Neural-network predictions for real and hypothetical materials (not first-principles results):

Within ML-HSE06, Va_Br in LaSBr in Amm2 (remark: further charges may be stable) is found to have a (+1/0) charge transition level above the VBM of 3.00 eV.
Within ML-r²SCAN+rVV10 with HSE06 band edges, Ca3SnO(110) on ferroelectric orthorhombic ZrO2(100) is found to have a valence band offset E_v(Ca3SnO) − E_v(ZrO2) of 5.32 eV.
O_As in Na5SnAs3 in P2_1/c was studied in ML-HSE06 (remark: further charges may be stable), where its (+1/0) charge transition level above the VBM equals 0.83 eV.
amorphous Se-Ge-Te-Si (30 at.% Ge, 26 at.% Te and 6 at.% Si, balance Se) was studied in ML-r²SCAN+D3 (remark: a learned potential made the glass), where its energy of formation per atom equals -0.10 eV per atom.
Within ML-r2SCAN, amorphous Si42Zn39P19 oxide (remark: a learned potential made the glass) is found to have a static k value of 6.32.
Within ML-r²SCAN with HSE06 band edges, V3Si on Ga2AsSb(110) (remark: this method failed a lab check) is found to have a Schottky barrier Φ_n of 0.08 eV.
the SrZrxSn1−xO3 (x = 0.5)/PbTixGe1−xO3 (x = 0.5) heterojunction, (001) orientation, at the in-plane lattice constant of AgNbO3 was studied in an ML model of a dielectric-dependent hybrid + spin-orbit coupling (remark: this method failed a lab check), where its conduction band offset E_c(PbTi0.5Ge0.5O3) − E_c(SrZr0.5Sn0.5O3) equals -2.05 eV.
The (201) surface plane of Ca4Cd4Po3Te3Se2 in P1 was studied in ML-r²SCAN+rVV10, where its surface energy per unit area equals 0.47 J m⁻².
Within ML-r2SCAN, K2CaP2O6 in R-3m is found to have an effective mass of a hole (m*_h) of 1.53 m₀.
In2CoRhO6 in C2 was studied in ML-r2SCAN, where its bulk modulus B equals 186 GPa.
CaTiO2 in R-3m was studied in ML-HSE06, where its predicted band-gap energy equals 1.04 eV.
H_i in NbS4 in C2/c was studied in ML-r²SCAN+rVV10 with HSE06 band edges (remark: further charges may be stable), where its (0/-1) charge transition level above the VBM equals 0.48 eV.
Within ML-r²SCAN, quasi-harmonic to first order, CaY2Co2Si3O12 in I4_1/acd is found to have a direction-averaged linear expansion coefficient α_L(300 K) computed with the r2SCAN functional of 7.5 ppm/°C.
crystalline Hf3TiC4 on amorphous HfO2 with 4.5 O/nm² between them was studied in ML-r2SCAN (remark: a learned potential made the glass), where its work per unit area to separate the interface without relaxation equals 3.67 J m⁻².
Ca4Ge9Te13 in I4/m was studied in ML-r2SCAN, where its formation energy per atom equals -0.54 eV per atom.
Within ML-r²SCAN+rVV10, NaZr6Bi4Te22 in Pm is found to have a bulk modulus B of 27.2 GPa.